ML-r²SCAN with HSE06 band edges predicts that a TaCr₂/GaN (000-1) stack (remark: this method failed a lab check) has an electron injection barrier of 0.7 eV.
ML-DFT (r2SCAN) gives Cu₂Mg₂O₃ [P222, No. 16] (remark: without LO-TO splitting) a highest Γ-point phonon frequency of 672 cm^-1.
ML-r²SCAN+rVV10 predicts that a bilayer of PtTeSe₄ (remark: this method failed a lab check) has a work of separation W_sep of 0.33 J/m^2.
ML-r²SCAN+rVV10 with HSE06 band edges predicts that a tetragonal BaCu₂O₂ (001)/cubic YNiBi (110) junction has a valence band offset ΔEv (positive if lower in YNiBi) of -2.1 eV.